Cr5Pt7 in Cm, monoclinic; ML-r2SCAN; modulus of rigidity: 93 GPa
Zn4SeO3 in P1, triclinic; ML-r²SCAN+rVV10; predicted band gap: 1.0 eV
amorphous Sc-Nb-La-P-O (cation ratio Sc:Nb:La:P = 37:30:19:14); ML-r²SCAN+rVV10 (remark: a learned potential made the glass); Young's modulus (Y): 89 GPa
Li2Al2Te3Se in C2, monoclinic, Se vacancy; ML-DD-RSH-CAM (remark: further charges may be stable); (−1/0) charge transition level above the VBM: 3.0 eV
Sr3SnS4 in Cmmm, orthorhombic, S vacancy, in the growth that favours it most; ML-r²SCAN+rVV10 with HSE06 band edges (remark: further charges may be stable); formation energy with the Fermi level at midgap: 2.2 eV
Chevrel phase InMo6S8(11-20) slab; ML-r2SCAN; surface energy: 0.5 J m⁻²
Fe2W3O12 in Pc, monoclinic, neutral W vacancy, W-rich; ML-r2SCAN; E_form: 12.4 eV
film of tetragonal PZT 50/50 (110) [perovskite (100)] on rhombohedral alumina(01-12), lattice match 2; ML-r²SCAN+rVV10 with HSE06 band edges; VBO (film − the substrate): 1.0 eV
crystalline molybdenum monocarbide gate electrode on alumina, with 4.5 interfacial O atoms per nm²; ML-r2SCAN (remark: a learned potential made the glass); unrelaxed work of separation: 2.2 J m⁻²
Na2SnS3 in Imm2, S vacancy, in the growth that favours it most; ML-r²SCAN with HSE06 band edges (remark: further charges may be stable); formation energy with the Fermi level at midgap: 0.7 eV
interface of β-AlGaO3 with β-AlInxGa1−xO3 (x = 0.25) grown on β-Al1.5In0.5O3(−201); an ML model of a dielectric-dependent hybrid+SOC (remark: this method failed a lab check); CBO (second layer − the first layer): -0.2 eV
C12H13BF2O4 in P-1; ML-HSE06; predicted band gap: 4.0 eV
Co16AsP7Se8(0001) slab in R-3m, rhombohedral; ML-BEEF-vdW, on RPBE's structures; H adsorption energy (BEEF-vdW): 0.1 eV
amorphous Si16Sb17Ge9Se48S10; ML-r²SCAN+D3 (remark: a learned potential made the glass); energy of formation per atom: -0.3 eV atom⁻¹
Mn3Rh5 in Cmmm, (010) surface; ML-r2SCAN; surface energy: 2.3 J m⁻²
interface of β-AlGaO3 with β-AlInxGa1−xO3 (x = 0.5) grown on β-Al0.25Ga1.75O3(010); an ML model of a dielectric-dependent hybrid+SOC (remark: this method failed a lab check); VBO (first layer − the second layer): 0.0 eV